A fitted model's guesses for possibly hypothetical materials (not first-principles results):

Calculations on melt-quenched amorphous Y₀.₆₅Zr₀.₂₈Nb₀.₀₇O₁.₇₁ with ML-r2SCAN+rVV10 (remark: a learned potential made the glass) yield a mass density ρm of 5.26 g/cc.
With ML-r2SCAN+rVV10, we obtain for amorphous Ag81Bi12Al7 oxide (remark: a learned potential made the glass) a mass density ρm of 7.68 g/cc.
With ML-r²SCAN, we obtain for a-Fe₇₆Nb₅P₁₅Ti₄ (remark: a learned potential made the glass) a mass density ρm of 7.20 g/cc.
Calculations on amorphous Si76Ba13Sr11 oxynitride with 77% N with ML-r2SCAN+rVV10 (remark: a learned potential made the glass) yield a mass density ρm of 3.59 g/cc.